At the ML-r2SCAN meta-GGA level, Co$_4$Cu$_5$Ni$_6$P$_5$ [#38] shows a Pugh ratio (K/G) of 2.77.